formula, space group, system, theory, remark, result
a-Sr0.67Si0.33O0.76N0.38, -, -, ML-r2SCAN+rVV10, a learned potential made the glass, ΔEf -2.48 eV atom⁻¹
film of ReSi on InP(110), -, -, ML-r2SCAN with HSE06 band edges, this method failed a lab check, n-SBH 0.26 eV
O in the Ta matrix (T = 650 K), -, -, ML-r2SCAN, -, free energy change per solute atom on segregation from the bulk to grain boundaries -1.37 eV
Ba4Al4SnSe12, Fddd, "(001) surface, from the bulk band edges", ML-HSE06, -, ionization energy 5.87 eV